# Output of a DFT surrogate for known or invented materials (not simulated directly)

Compound & Space group & Case & Method & Remark & Result \\
\hline
Cs4PtP2 & R-3m & - & ML-r2SCAN+rVV10 & - & formation energy from the elements -0.50 eV per atom \\
amorphous Ta80Ag11Ti9 oxide & - & - & ML-r2SCAN with HSE06's shift & a learned potential made the glass; this method failed a lab check & predicted Tauc bandgap E_g 4.34 eV \\
CuSb4PdO12(001) slab & Amm2 & - & ML-DFT-r2SCAN & - & surface energy σ 0.99 J/m^2 \\
BaTb2Se4 & Pn-3 & - & ML-r2SCAN+rVV10 and HSE06 & - & static k value 15.8 \\
bcc tantalum & - & dilute Sc impurity & ML-DFT-r2SCAN & - & enthalpy of solution from the pure element 0.85 eV \\
Ba2ZnHfS5 & Cmc21 & at 300 K & ML-r2SCAN+rVV10 & - & lattice thermal conductivity without isotope scattering 1.94 W/(m·K) \\
LiAsCaSe4(103) slab & P4/nnc & - & ML-r2SCAN+rVV10 & - & surface energy σ 0.38 J/m^2 \\
PNI2 & Cmc21 & N vacancy & ML-DFT-HSE06 & further charges may be stable & (0/-) charge transition level above the VBM 1.46 eV \\
(Dy,V)O_x-inserted amorphous SiO2/HfO2 (inserted cations: 50% Dy, 50% V) & - & - & ML-DFT-r2SCAN & a learned potential made the glass; this method failed a lab check; the HfO2 is largely crystalline & Vth change -0.222 V \\
Y2Mg11Al & P4/nmm & - & ML-DFT-r2SCAN & - & compression modulus 42.8 GPa \\
Rh alloyed with Co (T = 600 K) & - & - & ML-DFT-r2SCAN & - & free energy of grain boundary segregation -0.18 eV \\
HfMn5Ga2MoPd6 & P2/m & - & ML-DFT-r2SCAN & - & unscreened plasma frequency 2.71 eV \\
MnCo & Pm-3m & single Co ↔ Mn site swap, charge: 0 & ML-DFT-r2SCAN & - & energy required to interchange two atoms on nearby lattice sites 0.54 eV \\
NbVCAs & P63mc & neutral As vacancy, As-rich & ML-DFT-r2SCAN & - & formation enthalpy 1.83 eV \\
Ca3PdAs2 & Pnma & Gd on Pd's site & ML-DFT-HSE06 & further charges may be stable; 4f levels left out & (+/0) charge transition level above the VBM 0.43 eV \\
Ba2CaO3 & P-3m1 & H at an interstitial site & an ML model of the study of a defect (r2SCAN, against HSE06's band edges) & further charges may be stable & defect formation enthalpy at mid-gap E_F under the growth conditions most favourable to the defect 0.26 eV \\
Hf5MnSb3 & P63/mcm & - & ML-DFT-r2SCAN & - & modulus of rigidity (G) 59 GPa \\
rhodium & Fm-3m & dilute Y impurity & ML-DFT-r2SCAN & - & enthalpy of solution from the pure element -1.12 eV \\
LiCuCO3 & P21/c & O vacancy defect & ML-DD-RSH-CAM & further charges may be stable & (+/0) charge transition level above the VBM 1.75 eV \\
Li2Ca2Al2PbO8 & P2/m & - & ML-DFT-r2SCAN & - & electron band mass 0.61 m₀ \\
NbAlTe4 & P2/m & (001) surface & ML-vdW-DF3-opt2 & - & E_vac − E_F 5.10 eV \\
CuPdI6 & C2/c & - & ML-r2SCAN+U & - & predicted bandgap energy 0.16 eV \\
LaAgAu & Immm & - & ML-DFT-r2SCAN & - & compression modulus 73 GPa \\
a-Si–Al–Ta–O (19.8 at.% Si, 9.6 at.% Al, 4.8 at.% Ta and 65.9 at.% O) & - & - & ML-DFT-HSE06 & a learned potential made the glass & predicted E_g (with band tails) 5.10 eV \\
Ti4Pd3Zn2 & P-3m1 & - & ML-DFT-r2SCAN & - & formation energy from the elements -0.43 eV per atom \\
LaGa0.75Sc0.25O3/CaHfO3 heterojunction, (001) orientation, at the in-plane lattice constant of SrSnO3 & - & - & an ML model of a dielectric-dependent hybrid + spin-orbit coupling & this method failed a lab check & VBM of LaGa0.75Sc0.25O3 relative to CaHfO3 0.47 eV \\
Sb(0001)–monolayer PtTe2 interface & - & - & ML-r2SCAN+rVV10 & - & unrelaxed work of adhesion 0.31 J/m^2 \\
bilayer PdAsTe & - & - & ML-r2SCAN+rVV10 & this method failed a lab check & reversible work of separation per unit interface area 0.534 J/m^2 \\
Ba2BiWO6 & P-1 & - & ML-r2SCAN+U & - & hole eff. mass 1.91 m₀ \\
a-Si–P–Al–O (21.6 at.% Si, 7.2 at.% P, 3.9 at.% Al and 67.2 at.% O) & - & - & ML-r2SCAN+rVV10 & a learned potential made the glass & density (d) 2.29 g/cm^3 \\
crystalline Pt3W on amorphous ZrO2 & - & - & ML-DFT-r2SCAN & a learned potential made the glass; this method failed a lab check & Φ_m,eff 4.71 eV \\
Ca3Ni3RuO8 & R-3m & - & ML-r2SCAN+U & - & compression modulus 142 GPa \\